Surrogate-model predictions

orthorhombic disilicon dinitride oxide, Va_{N}-mediated Ga_{N} diffusion, q=-1 by ML-predicted DFT-HSE06 => migration barrier 4.52 eV
CaF2 (Fm-3m), Ge migration by the interstitial mechanism, fluorite-type, charge +2 by estimated DFT-r2SCAN => migration barrier 1.86 eV
tetragonal strontium titanate, bismuth diffusing interstitially, q=+1 by ML-predicted DFT-r2SCAN => migration barrier 1.14 eV
SiC (F-43m), He migration by the interstitial mechanism, 3C, charge +2 by surrogate DFT-HSE06 => migration barrier 2.21 eV
polar orthorhombic hafnium oxide, nitrogen diffusing interstitially, q=-3 by ML-DFT-r2SCAN => migration barrier 1.31 eV
rhombohedral lithium tantalate, sulfur diffusing interstitially, q=0 by ML-estimated DFT-r2SCAN => migration barrier 0.76 eV
TaC (Fm-3m), vanadium migration by the vacancy mechanism, rock-salt, on Ta's site, paired with a vacancy of Ta by surrogate DFT-r2SCAN => migration barrier 4.61 eV
zinc-blende gallium antimonide, germanium diffusing interstitially, q=0 by estimated DFT-r2SCAN => migration barrier 0.59 eV